At the ML-optB88-vdW level, the (0001) surface of LiB2C2 [R-3m] shows a workfunction of 5.5 eV.
At the ML-r2SCAN level, the trigonal Fe-Zn-Ga compound FeZnGa(0001) surface [P3̄m1, no. 164] shows a workfunction of 4.3 eV.
At the ML-r2SCAN level, a (112̄1) slab of hexagonal Hf₆InSb₂ (hafnium indium antimonide) [P6̄2m, no. 189] shows a workfunction of 4.0 eV.
At the ML-LDA level, the trigonal Ta-Pt compound TaPt₂(011̄1) surface [P3̄m1, no. 164] shows a workfunction of 5.1 eV.